Machine-learning estimates, not calculations

When the Re_Hf substitutional defect immediately neighbouring an extra Be atom between lattice sites in ferroelectric orthorhombic HfO2 is calculated with ML-predicted HSE06, the energy released by the reaction Re_Hf(+1) + Be_i(+2) → Re_Hf–Be_i(+3) is -0.03 eV.